These notes report only estimates from a machine-learned model of what the named methods would give, not calculations or measurements. Some random noise has been added.

In the case of interstitial Na trapped by the vacancy-centred Al3V cluster in Si (Fd-3m), the interstitial binding energy (relative to the existing neutral cluster and a distant neutral interstitial, positive if bound) from ML-predicted HSE06 is 1.6 eV.
The defect binding energy (pair and separate parts all uncharged, positive means bound) for Na at a site normally held by Ge directly beside Sr on the Si sublattice in SiGe (F-43m), according to ML-predicted HSE06, is 3.09 eV.
As for the Nb_i defect bound to a vacancy whose nearest neighbours include two B in Ge (Fd-3m), the trap binding energy (last interstitial only, all species neutral, positive if trapped) with ML-predicted HSE06 comes out at about 4.60 eV.
According to ML-predicted r2SCAN, the work of separation for Bi2O3(-101) (bismite structure) coated with Ti(0001), with 11.6 Ti atoms per square nanometre at the boundary (remark: not checked against measurements) equals about 3.33 J/m².
According to ML-predicted r2SCAN+rVV10, the relaxed adhesion energy (work per area to split the interface, minimized over which surface keeps the impurity) for ruthenium diboride-type RuB2(110) coated with Ir(111), with F at a dose of 7.6e14 cm^-2 at the boundary (remark: this method has passed no lab check, and failed one on pairs that react) equals 0.42 J/m².
Property: overall binding energy; system: a complex of one vacancy and one Al and one N on adjoining lattice sites in Si (Fd-3m) (remark: all defects neutral); ML-predicted HSE06 value: about 3.51 eV.
Evaluating the neutral binding energy (referenced to the two isolated neutral defects, positive if pairing is favoured) for the nearest-neighbour pair of a single Be atom replacing Si and the C_i defect in silicon with ML-predicted HSE06 gives 2.4 eV.
In ML-predicted HSE06, the neutral-state binding energy associated with cubic BN containing Li occupying one B site and the N interstitial as nearest neighbours is 2.2 eV.
Q: What is the ML-predicted HSE06 pairing energy (isolated neutral defects minus neutral pair, positive if bound) for the Re-on-Si substitution immediately neighbouring Zr at an interstitial site in SiGe, ordered as zinc blende (the real alloy is random)? A: 2.3 eV.
In the ML-predicted r2SCAN+rVV10 description of the interface between W(110) and TiC(110) (rock salt structure) containing C at 10.7 atoms per nm² (remark: this method has passed no lab check, and failed one on pairs that react), the interfacial work of separation (both surfaces relaxed, impurity retained by the one that binds it more strongly) is 3.78 J/m².
Modelling zircon, ZrSiO4 with a single Ti interstitial sitting right next to the Ag-on-Si substitution with ML-predicted HSE06, one finds that the neutral binding energy (referenced to the two isolated neutral defects, positive if pairing is favoured) is 8.8 eV.
